Estimated by a model fitted to DFT

CsPbCl3(100) (Pm-3m)/ZnAs(010) (Pbca) stack
functional: surrogate r2SCAN+rVV10
work of separation (WoS): 0.43 J m⁻²

F-43m NbFeSb(110) on C2/m AlWO4(20-1)
functional: surrogate r2SCAN+rVV10
work of separation (WoS): 1.12 J m⁻²

Pb2ZrTiO6(110) (I4mm) [perovskite (100)]/Th3N4(0001) (R-3m) stack
functional: surrogate r2SCAN+rVV10
work of separation (WoS): 1.69 J m⁻²

LaAlO3(110) (Pm-3m)/RbF(100) (Fm-3m) stack
functional: surrogate r2SCAN+rVV10
work of separation (WoS): 0.53 J m⁻²